Estimates from a network trained on simulations for known or invented materials (not simulated directly)

Q: What does ML-r²SCAN+rVV10 give for Cr(110) bonded to YB2(10−11) (remark: this method failed a lab check)?
A: The work of adhesion (capped at twice the metal surface energy) is 3.3 J/m².

Q: What does ML-r²SCAN+rVV10 give for Cr(110) bonded to RhSi(001) (remark: this method failed a lab check)?
A: The work of adhesion (capped at twice the metal surface energy) is 3.8 J/m².

Task: estimate the ML-r²SCAN+rVV10 result for Sc(0001) bonded to C-terminated WC(0001) (remark: this method failed a lab check).
Answer: work of adhesion (capped at twice the metal surface energy) 2.8 J/m²

Task: estimate the ML-r²SCAN+rVV10 result for Sb(0001) on La-ended La2SiO5(010) (X1 oxyorthosilicate structure) (remark: this method failed a lab check).
Answer: work of adhesion (capped at twice the metal surface energy) 0.35 J/m²

Q: What does ML-r²SCAN+rVV10 give for Ca(111) on SnO2(101) (rutile structure) (remark: this method failed a lab check)?
A: The work of adhesion (capped at twice the metal surface energy) is 1.3 J/m².

Task: estimate the ML-r²SCAN+rVV10 result for CoAl(110) on Mo2N(100) (anti-anatase structure) (remark: this method failed a lab check).
Answer: work of adhesion (capped at twice the metal surface energy) 3.5 J/m²

Task: estimate the ML-r²SCAN+rVV10 result for Li(110) bonded to BeO(10−10) (remark: this method failed a lab check).
Answer: work of adhesion (capped at twice the metal surface energy) 0.7 J/m²

Q: What does ML-r²SCAN+rVV10 give for Sb(0001) bonded to IrO2(100) (remark: this method failed a lab check)?
A: The work of adhesion (capped at twice the metal surface energy) is 0.7 J/m².